Predictions of a model fitted to DFT for known or invented materials (not first-principles results):

NbN(100) (Fm3̄m)/Mg₃NF₃(100) (Pm3̄m) by ML-r²SCAN+rVV10 with HSE06 band edges (remark: this method failed a lab check) → n-type SBH 1.82 eV
Cu₃Ge(001) (Pmmn)/Au₂O₃(100) (Fdd2) by ML-r²SCAN+rVV10 with HSE06 band edges (remark: this method failed a lab check) → n-type SBH 1.14 eV
TaAs₂(101̄) (C2/m)/GeSe(100) (Pnma) by ML-r²SCAN+rVV10 with HSE06 band edges (remark: this method failed a lab check) → n-type SBH 1.06 eV
Hf₅Te₄(100) (I4/m)/CaGeF₆(011̄2) (R3̄) by ML-r²SCAN+rVV10 with HSE06 band edges (remark: this method failed a lab check) → n-type SBH 1.08 eV
Ta(110) (Im3̄m)/CsPbBr₃(110) (Pm3̄m), fit 2 by ML-r²SCAN+rVV10 with HSE06 band edges (remark: this method failed a lab check) → n-type SBH 0.59 eV
HoTl(100) (Pm3̄m)/CuAlO₂(011̄2) (R3̄m) by ML-r²SCAN+rVV10 with HSE06 band edges (remark: this method failed a lab check; 4f levels left out) → n-type SBH 1.11 eV
Pm-3m Ti3AlC(111) on R-3m Ba3As2O8(0001) by ML-r²SCAN+rVV10 with HSE06 band edges (remark: this method failed a lab check) → n-type SBH 0.98 eV
TiN(100) (Fm3̄m)/RbLaS₂(0001) (R3̄m), fit 2 by ML-r²SCAN+rVV10 with HSE06 band edges (remark: this method failed a lab check) → n-type SBH 2.80 eV
Pnma TiSi(110) on R3m KBrO3(11-20) by ML-r²SCAN+rVV10 with HSE06 band edges (remark: this method failed a lab check) → n-type SBH 1.79 eV
Fd-3m Ti2C(100) on F-43m GaAs(110) by ML-r²SCAN+rVV10 with HSE06 band edges (remark: this method failed a lab check) → n-type SBH 0.54 eV
Zr(101̄0) (P6₃/mmc)/MgS(100) (Fm3̄m), fit 2 by ML-r²SCAN+rVV10 with HSE06 band edges (remark: this method failed a lab check) → n-type SBH 0.62 eV
Ta₂C(011̄1) (P3̄m1)/Li₂S(110) (Fm3̄m), fit 2 by ML-r²SCAN+rVV10 with HSE06 band edges (remark: this method failed a lab check) → n-type SBH 1.07 eV
Ba₃SnO(110) (Pm3̄m)/Ba₃P₄(010) (Fdd2) by ML-r²SCAN+rVV10 with HSE06 band edges (remark: this method failed a lab check) → n-type SBH 0.18 eV
Zr₂Si(211) (I4/mcm)/SrO₂(001) (I4/mmm) by ML-r²SCAN+rVV10 with HSE06 band edges (remark: this method failed a lab check) → n-type SBH 2.22 eV
I4/mmm MoSi2(001) on P-3m1 La2O2S(0001) by ML-r²SCAN+rVV10 with HSE06 band edges (remark: this method failed a lab check) → n-type SBH 1.13 eV
Pnma Ir3Si4(100) on P4/nmm AcOBr(001) by ML-r²SCAN+rVV10 with HSE06 band edges (remark: this method failed a lab check) → n-type SBH 1.73 eV
ZrGe(001) (Pnma)/ZrO₂(110) (P2₁/c) by ML-r²SCAN+rVV10 with HSE06 band edges (remark: this method failed a lab check) → n-type SBH 1.16 eV
FeCo(110) (Pm3̄m)/CaTiO₃(001) (Pnma) by ML-r²SCAN+rVV10 with HSE06 band edges (remark: this method failed a lab check) → n-type SBH 0.23 eV
NbP(101) (I4₁md)/Sr₃V₂O₈(011̄5) (R3̄m) by ML-r²SCAN+rVV10 with HSE06 band edges (remark: this method failed a lab check) → n-type SBH 0.88 eV
P6/mmm LaGa2(10-12) on Ima2 Sr2In2O5(100) by ML-r²SCAN+rVV10 with HSE06 band edges (remark: this method failed a lab check) → n-type SBH -0.01 eV
Mn₃Ga(001) (I4/mmm)/Sr₂ZnN₂(001) (I4/mmm) by ML-r²SCAN+rVV10 with HSE06 band edges (remark: this method failed a lab check) → n-type SBH 0.68 eV
Cu₃Sn(100) (Pmmn)/GeTe(111) (Fm3̄m) by ML-r²SCAN+rVV10 with HSE06 band edges (remark: this method failed a lab check) → n-type SBH 0.39 eV
NiB(010) (Cmcm)/MgPSe₃(0001) (R3̄), fit 2 by ML-r²SCAN+rVV10 with HSE06 band edges (remark: this method failed a lab check) → n-type SBH 1.09 eV
P6/mmm LaGa2(0001) on Cmcm Al2TiO5(011) by ML-r²SCAN+rVV10 with HSE06 band edges (remark: this method failed a lab check) → n-type SBH 0.39 eV